| Crystal | Symmetry | Case | Method | Median free path (heat carriers) [nm] |
|---|---|---|---|---|
| LiAgAl2Se4 | I-4 | at 300 K | ML-r2SCAN+rVV10 | 45 |